amorphous Zn59Al22Sn14Ga5 oxide
functional: ML-r²SCAN+rVV10
remark: a learned potential made the glass
formation energy: -2.01 eV/atom

SiCaOxNy glass (Si:Ca = 89:11, O:N = 57:43)
functional: ML-r²SCAN+rVV10
remark: a learned potential made the glass
formation energy: -2.12 eV/atom

amorphous Co78B16Zr6
functional: ML-r2SCAN
remark: a learned potential made the glass
formation energy: 0.00 eV/atom

Zr0.65Zn0.35O1.65 glass
functional: ML-r²SCAN+rVV10
remark: a learned potential made the glass
formation energy: -3.11 eV/atom

amorphous Sb45Ag43Si12
functional: ML-r²SCAN+rVV10
remark: a learned potential made the glass
formation energy: 0.22 eV/atom

Zr0.71Ti0.19Ta0.1O2.05 glass
functional: ML-r²SCAN+rVV10
remark: a learned potential made the glass
formation energy: -3.54 eV/atom

P0.48In0.4Sn0.12O2.04 glass
functional: ML-r²SCAN+rVV10
remark: a learned potential made the glass
formation energy: -2.17 eV/atom

TiSiWOxNy glass (Ti:Si:W = 43:30:27, O:N = 92:8)
functional: ML-r²SCAN+rVV10
remark: a learned potential made the glass
formation energy: -2.71 eV/atom

Zr0.66Al0.34O1.83 glass
functional: ML-r²SCAN+rVV10
remark: a learned potential made the glass
formation energy: -3.53 eV/atom

In0.61Sn0.21Si0.13Zn0.05O1.645 glass
functional: ML-r²SCAN+rVV10
remark: a learned potential made the glass
formation energy: -1.94 eV/atom

HfZrSiOxNy glass (Hf:Zr:Si = 57:28:15, O:N = 40:60)
functional: ML-r²SCAN+rVV10
remark: a learned potential made the glass
formation energy: -2.38 eV/atom

glassy Ir15Si9Ta76
functional: ML-r2SCAN
remark: a learned potential made the glass
formation energy: -0.17 eV/atom

glassy B21Co52Mo17Nb10
functional: ML-r2SCAN
remark: a learned potential made the glass
formation energy: 0.01 eV/atom

B69C19O12 glass (2.517 g/cm3)
functional: ML-r²SCAN+rVV10
remark: a learned potential made the glass
formation energy: -0.14 eV/atom

Ge20Se53Te27 glass
functional: ML-r²SCAN+rVV10
remark: a learned potential made the glass
formation energy: -0.08 eV/atom

AlSiOxNy glass (Al:Si = 64:36, O:N = 63:37)
functional: ML-r²SCAN+rVV10
remark: a learned potential made the glass
formation energy: -2.36 eV/atom

Ta0.7Zr0.27Nb0.03O2.365 glass
functional: ML-r²SCAN+rVV10
remark: a learned potential made the glass
formation energy: -3.18 eV/atom

Ti0.62Y0.38O1.81 glass
functional: ML-r²SCAN+rVV10
remark: a learned potential made the glass
formation energy: -3.57 eV/atom

Ga8Ge18Se51Sn23 glass
functional: ML-r²SCAN+rVV10
remark: a learned potential made the glass
formation energy: -0.28 eV/atom

glassy Cu13Fe39Zr48
functional: ML-r2SCAN
remark: a learned potential made the glass
formation energy: 0.06 eV/atom

amorphous La47Si38Ta9Fe6 oxide
functional: ML-r²SCAN+rVV10
remark: a learned potential made the glass
formation energy: -3.39 eV/atom

amorphous Co46Ir36Fe18
functional: ML-r2SCAN
remark: a learned potential made the glass
formation energy: 0.08 eV/atom

C25N11Si17Ta47 glass (2.394 g/cm3)
functional: ML-r²SCAN+rVV10
remark: a learned potential made the glass
formation energy: -0.30 eV/atom

amorphous Ta75Sc25 oxide
functional: ML-r²SCAN+rVV10
remark: a learned potential made the glass
formation energy: -3.21 eV/atom